Output of a DFT surrogate

[ML-r²SCAN] MnNi₃Ga₄ in P4/mmm, no. 123: log-log slope of magnetic moment versus volume = 1.15
[ML-r²SCAN+U] Li₂S(CO₃)(VO₄) in P1, no. 1: highest magnetic moment on any atom = 1.43 Bohr magnetons
[ML-r²SCAN+rVV10 shifted to the HSE06 gap] Si17H13N3O2Se in P-1: birefringence at a wavelength of 589 nm = 0.34
[ML-r²SCAN] Y₅Pt₄In in P4/mmm, no. 123: ρλ along the worst axis = 17.6 ×10⁻¹⁶ Ω m²
[ML-r²SCAN] YAu₂MgAl₂ in P3̄m1, no. 164: wavelength of the dip in R(λ) = 479 nm
[ML-r²SCAN+rVV10] amorphous lanthanum strontium hafnium oxynitride (La₀.₅₇Sr₀.₂₆Hf₀.₁₇O₀.₄₈₇N₀.₆₄₅) (remark: a learned potential made the glass): average cation coordination = 5.26
[ML-r²SCAN] Ca₂AgZn₃Al₄ in P4̄m2, no. 115: interband ε2 averaged over 800–2500 nm = 21.6
[ML-r²SCAN] HfCu₂Sb₂Te₃Se₃ in C2/m, no. 12: splitting of the top two valence bands = 0.240 eV
[ML-r²SCAN] BaOs₄B₄ in P4₂/n, no. 86: magnetisation μ0M = 0.021 T
[ML-r²SCAN] Ag2HgGeTeS3 in Cm: effective d33 along the optimum direction = 14.4 pC/N
[ML-r²SCAN] TiV₂Co₅ in I4/mmm, no. 139: SOC-corrected formation energy = -0.14 eV per atom
[ML-r²SCAN] NaLiCdV2O7 in Pmc21: inverse volume compressibility = 58 GPa
[ML-r²SCAN+rVV10] ScGaS₃ in Cmc2₁, no. 36, at T = 300 K: percentage of lattice thermal conductivity from wave-like tunnelling = 1.3
[ML-r²SCAN+rVV10] Cu₂InTe₃ in Imm2, no. 44: density ρ = 6.18 g cm⁻³
[ML-r²SCAN+rVV10] Er₅Mg₃As₆P in P1̄, no. 2 (remark: 4f levels left out): estimated minimum direct energy gap = 0.90 eV
[ML-r²SCAN] Ba₃PbS₅ in P4/ncc, no. 130: density ρ = 4.84 g cm⁻³
[ML-r²SCAN] Ba₃Ir₂Au in P4/mmm, no. 123: C44 = 13.4 GPa
[ML-HSE06] MFM-300(Sc) (C₁₆H₈O₁₀Sc₂): estimated minimum direct energy gap = 4.42 eV
[ML-r²SCAN+rVV10 shifted to the HSE06 gap] C10H8MnN14 in P-1: refractive index at a wavelength of 589 nm = 1.91
[ML-r²SCAN with spin–orbit coupling] RbLiPbO₃ in P2₁/m, no. 11: energy separation of the spin-split valence bands = 0.00 meV
[ML-SCAN] SrSiTeO₆ in P312, no. 149: estimated minimum direct energy gap = 4.55 eV
[ML-r²SCAN+U+rVV10 shifted to the HSE06 gap] MnBr3 in P-1: refractive index in the long-wavelength limit = 2.53
[ML-r²SCAN+U] BiVGe₂O₆ in C2/c, no. 15: ZPE = 66.1 meV per atom
[ML-r²SCAN] BaRuFe₃ in I4mm, no. 107: C13 = 35 GPa